Approximate values from a learned model for real and hypothetical materials (not first-principles results):

With ML-r2SCAN with hybrid band edges, we obtain for an a-Pr0.7Sn0.3O1.65 gate dielectric on GaN (remark: a learned potential made the glass; this method failed a lab check; 4f levels left out) a conduction band offset (barrier for electrons) of 0.5 eV. Calculations on the (010) surface of Ag3STe (space group P2_1/c) with ML-DFT (r2SCAN) yield a surface energy σ of 0.3 J/m^2. Calculations on YNiBi(110) covered by NaH(100) with ML-r2SCAN+rVV10 with HSE06 band edges yield a VBM of the film relative to the substrate of -3.5 eV. Calculations on In on Cd's site in CdBeTe2 (space group C2/m) with ML-hybrid DFT (HSE06) (remark: further charges may be stable) yield a (+1/0) charge transition level above the VBM of 0.9 eV. With ML-DFT (r2SCAN), we obtain for Hf3N5Y (space group R3) an effective hole mass of 1.1 m_e. Calculations on Ir2NiS5 (space group Pbcn) with ML-r2SCAN+U yield a rigidity modulus of 81 GPa. Calculations on I vacancy in Cu2Al2Na3I (space group C2) with ML-DD-RSH-CAM (remark: further charges may be stable) yield an acceptor ionization energy (0/-1) of 1.1 eV. Calculations on the (10-10) surface of CrGaNV (space group P-3m1) with ML-DFT (r2SCAN) yield a work function φ of 4.0 eV. Calculations on Gd3Si4TbTi3V (space group P4/nmm) with ML-DFT (r2SCAN) yield a rigidity modulus of 58 GPa. With ML-DFT (r2SCAN), we obtain for dipotassium trimolybdate (space group C2/c) an electronic dielectric constant of 3.1. With ML-r2SCAN+rVV10, we obtain for the (122) surface of As4BrC12F31N12 (space group P1) a surface energy σ of 0.1 J/m^2. With ML-r2SCAN with HSE06 band edges, we obtain for Zn on the Sr site (ZnSr) in Na2O14Sr9Zn4 (space group C2/m) (growth conditions giving the lowest defect formation energy) (remark: further charges may be stable) a defect formation energy E^f for a mid-gap Fermi level of 1.1 eV. Calculations on a hexagonal CuI(0001)A/SrMg2As2(0001) junction with ML-r2SCAN+rVV10 (remark: this method failed a lab check) yield a work of separation of 0.7 J/m^2. Calculations on Ag vacancy hopping in AgBaInSe3 (space group Cmcm) (ion charge: 1, path: the easiest) with ML-r2SCAN+rVV10 on a learned potential's paths yield a migration energy barrier of 0.8 eV. Calculations on Cu3Ge5P6 (space group I-43m) with ML-DFT (r2SCAN) yield an average lattice thermal conductivity κ_L at room temperature without isotope scattering (Boltzmann transport equation, r2SCAN) of 1.0 W m-1 K-1. With ML-GW (G0W0 from r2SCAN), we obtain for GeS5Sn4 (space group I4) an estimated energy gap of 0.8 eV. With ML-r2SCAN+U, we obtain for B2KO6RaY (space group R3m) an effective hole mass of 2.0 m_e. Calculations on Hf0.71Ge0.29O2 glass with ML-r2SCAN+rVV10 (remark: a learned potential made the glass) yield a material density of 7.9 g/cc. With ML-DFT (r2SCAN), we obtain for NbRu on amorphous HfO2 with 4.5 O/nm² between them (remark: a learned potential made the glass) a work of separation W_sep without relaxation of 3.2 J/m^2. Calculations on amorphous Si17Se52Te31 with ML-r2SCAN with HSE06's shift (remark: a learned potential made the glass; this method failed a lab check) yield an estimated Tauc gap of 1.1 eV. Calculations on the (110) surface of BS6Y3 (space group Cmc2_1) with ML-DFT (r2SCAN) yield an E_vac − E_VBM of 5.7 eV. Calculations on Al with Au in solid solution (750 K) with ML-DFT (r2SCAN) yield a Gibbs free energy of grain boundary segregation of -0.4 eV. Calculations on Te/Cd site exchange in CdTe2Th6 (space group P-62m) (charge: 0) with ML-r2SCAN+rVV10 yield an energy required to interchange two atoms on nearby lattice sites of 0.9 eV. Calculations on amorphous Si98Zr2 oxynitride with 82% N with ML-r2SCAN+rVV10 (remark: a learned potential made the glass) yield an elastic modulus of 229 GPa.